Surrogate-model predictions

hexagonal NiAs (10-10)/hexagonal NdGa2 (10-11) stack / surrogate r2SCAN+rVV10 / work of separation 1.98 J/m²
cubic SrPd2 (111)/cubic LaRu2 (111) stack / surrogate r2SCAN+rVV10 / work of separation 2.65 J/m²